Estimates, from a fitted model

For each compound: ML-estimated a lattice parameter [Å]; ML-estimated Debye temperature [K]; ML-estimated bulk modulus [gigapascals]; ML-estimated maximum zone-centre phonon frequency [cm⁻¹]; ML-estimated enthalpy of formation [eV per atom]
HoTePd₃ (Pm3̄m, No. 221): 4.73, 202, 108, 202, -0.87
Eu₂Be₂CeO₇ (P4̄2₁m, No. 113): 7.2, 443, 151, 819, -3.37
LiTbGe (P6̄2m, No. 189): 6.5, 344, 65, 313, -0.77
Cr₂LiAuO₈ (I4̄, No. 82): 6.5, 280, 39.4, 921, -1.44
BiGaTb (F4̄3m, No. 216): 5.82, 199, 59, 172, -0.70
Nd₁.₈La₀.₂O₃ (P3̄m1, No. 164): 5.41, 362, 135, 524, -3.74
La₂Ge₃N₄O₃ (P4̄2₁m, No. 113): 7.3, 440, 124, 892, -1.60
ZnTbNaP₂ (P3̄m1, No. 164): 4.17, 335, 60, 309, -1.00
PtSmAs (P6₃mc, No. 186): 4.35, 246, 117, 193, -1.30
GdAuMg₀.₉₂Te₀.₀₈ (P6̄2m, No. 189): 8.2, 196, 71, 223, -0.71
Ti₀.₉₇₄Zr₀.₁₀₂Al₀.₈₃₁₆Ga₀.₀₉₂₄ (P4/mmm, No. 123): 3.51, 492, 109, 362, -0.42
Al₂Nb₁₁Cs₄O₂₀F (I4/mmm, No. 139): 7.7, 406, 134, 762, -2.64
ZnFeAgF6 (P42/mnm): 5.54, 320, 75, 580, -2.28
Cu₀.₈₇₄Ag₀.₀₄₆Co₂.₀₇S₄ (Fd3̄m, No. 227): 9.7, 356, 116, 400, -0.50